Task: estimate the ML-HSE06 with spin–orbit coupling result for the GaAs/In0.75Al0.25P interface, coherently strained to (001)-oriented In0.1875Al0.8125P (remark: this method failed a lab check).
Answer: barrier height for electrons going from GaAs to In0.75Al0.25P 0.03 eV

Task: estimate the ML-r2SCAN result for TiCr4N4 [I4/m, no. 87].
Answer: ΔE_f -0.88 eV per atom

Q: What does ML-r²SCAN+rVV10 give for SrPrMgRuO6 [Pc]?
A: The valence-band hole effective mass is 6.3 m_e.

Task: estimate the ML-r²SCAN+rVV10 with HSE06 band edges result for a H interstitial defect (H_i) in Mg3LaP3 [R-3, no. 148] (in the growth that favours it most) (remark: further charges may be stable).
Answer: formation energy for E_F in the middle of the band gap 1.23 eV

Q: What does ML-r2SCAN give for an YCu5/Si(110) Schottky junction?
A: The specific interfacial energy is 0.44 J/m2.

Q: What does ML-r2SCAN give for a VAu2/CdTe(110) Schottky junction?
A: The specific interfacial energy is 0.69 J/m2.

Task: estimate the ML-r2SCAN result for the MnMgF4 (10-2) surface [P21/c, no. 14] (from the bulk band edges).
Answer: valence band maximum below the vacuum level 6.62 eV

Task: estimate the ML-RPBE result for the (102) surface of NiSi2 [Pnma].
Answer: E_ad of H using RPBE -0.28 eV